Surrogate-model predictions

monoclinic HfO2, one F atom in place of a host O atom with I on the O sublattice as its nearest neighbour / ML-HSE06 / binding energy when E_F lies at the conduction band's bottom 1.22 eV